Machine-learning estimates, not calculations

Crystal; Space group; System; Method; Remark; Result
θ-Al2O3; C2/m, monoclinic; interstitial Cu (Cu_i) diffusion, q=0; estimated r2SCAN meta-GGA; -; migration barrier 0.09 eV
3C-SiC; F-43m, cubic; diffusion of the Ti_C-V_C complex, q=0; surrogate r2SCAN meta-GGA; -; migration barrier 5.73 eV
baddeleyite-type HfO2; -; complex of antisite O on the Hf sublattice and a vanadium interstitial; ML-predicted HSE06 hybrid DFT; shallow levels aren't counted; donor level (+1/0) above Ev 3.08 eV